crystal & space group & case & theory & result \\
\hline
YZrCo$_{6}$B$_{4}$ & P6/mmm & (30$\bar{3}$1) face & ML-RPBE & adsorption energy of N by RPBE -1.26 eV \\
CuCr$_{3}$ & P$\bar{4}$m2 & (114) face & ML-RPBE & adsorption energy of H by RPBE -0.63 eV \\
MnNi4Ga3 & R-3m & (01-18) surface & an ML model of the study of adsorption in HSE06+D4 (starting from r²SCAN's structures) & adsorption energy of H by HSE06+D4 -0.83 eV \\
PrPdRh & C2/m & (11$\bar{2}$) face & ML-RPBE & adsorption energy of CO by RPBE -2.06 eV \\
GeC & P63mc & (11-20) surface & an ML model of the study of adsorption in HSE06 (starting from r²SCAN's structures) & adsorption energy of H by HSE06 -0.95 eV \\
Sc$_{8}$P$_{3}$Se$_{4}$S & R$\bar{3}$m & (01$\bar{1}$2) face & an ML model of the study of adsorption in HSE06 (starting from r²SCAN+rVV10's structures) & adsorption energy of H by HSE06 0.12 eV \\
Tb$_{5}$Cr$_{2}$Br & I4/mcm & (001) face & ML-r²SCAN & adsorption energy of NH3 by r2SCAN -0.89 eV \\
HfAl$_{8}$C$_{7}$ & R$\bar{3}$m & (0001) face & an ML model of the study of adsorption in HSE06+D4 (starting from r²SCAN's structures) & adsorption energy of CO by HSE06+D4 -0.73 eV \\
Co3Rh4Nb2Pt6 & Fmm2 & (010) surface & an ML model of the study of adsorption in HSE06+D4 (starting from r²SCAN+rVV10's structures) & adsorption energy of O by HSE06+D4 0.74 eV \\
Lu$_{2}$Co$_{3}$Ru & R$\bar{3}$m & (0001) face & ML-RPBE & adsorption energy of C by RPBE 1.16 eV \\
Pd$_{2}$Au$_{10}$Sn$_{3}$ & Cm & (010) face & an ML model of the study of adsorption in HSE06 (starting from r²SCAN's structures) & adsorption energy of O by HSE06 2.05 eV \\
Ag6ZnSn & P-1 & (101) surface & ML-BEEF-vdW, on RPBE's structures & adsorption energy of H by BEEF-vdW 0.30 eV \\
Zr$_{2}$Ti$_{7}$Ga$_{12}$Cu$_{7}$Pt$_{10}$ & P$\bar{3}$m1 & (10$\bar{1}$0) face & ML-r²SCAN & adsorption energy of CO by r2SCAN -2.09 eV \\
Zr3GaN & Cmcm & (130) surface & ML-RPBE & adsorption energy of Cl by RPBE -2.59 eV \\
La$_{4}$FeSn & C2/c & (001) face & ML-BEEF-vdW, on RPBE's structures & adsorption energy of N by BEEF-vdW -2.18 eV \\
Tb$_{16}$PdP$_{15}$ & Im$\bar{3}$m & (211) face & ML-RPBE & adsorption energy of H by RPBE -0.44 eV \\
Ti$_{4}$VC$_{4}$ & I4/m & (001) face & an ML model of the study of adsorption in HSE06+D4 (starting from r²SCAN's structures) & adsorption energy of H by HSE06+D4 -1.15 eV \\
Fe3Ir4 & R-3m & (0001) surface & an ML model of the study of adsorption in HSE06+D4 (starting from r²SCAN's structures) & adsorption energy of H by HSE06+D4 -0.58 eV \\
CaPtIn$_{4}$ & Cmcm & (011) face & an ML model of the study of adsorption in HSE06+D4 (starting from r²SCAN's structures) & adsorption energy of CO by HSE06+D4 -0.98 eV \\
LuNiSi & Pnma & (101) face & ML-RPBE & adsorption energy of H by RPBE -0.66 eV \\
Ca$_{2}$Sb$_{6}$Zr$_{2}$Sc$_{2}$C$_{15}$ & P2/m & (100) face & ML-RPBE & adsorption energy of N by RPBE 0.89 eV \\
Cd$_{2}$SnSiAs$_{4}$ & I$\bar{4}$ & (100) face & an ML model of the study of adsorption in HSE06+D4 (starting from r²SCAN+rVV10's structures) & adsorption energy of O by HSE06+D4 -0.63 eV \\
W$_{3}$MoN$_{6}$ & P6$_{3}$/mcm & (10$\bar{1}$0) face & ML-RPBE & adsorption energy of H by RPBE -1.04 eV \\
PuRu$_{3}$C & Pm$\bar{3}$m & (100) face & an ML model of the study of adsorption in HSE06+D4 (starting from r²SCAN's structures) & adsorption energy of H by HSE06+D4 -1.06 eV \\